# Surrogate-model predictions (not calculations)

| Compound | Space group | Functional | Elastic constant (C12) [GPa] |
|---|---|---|---|
| NH4VP2S7 | P21/c | ML-r²SCAN+U | 12 |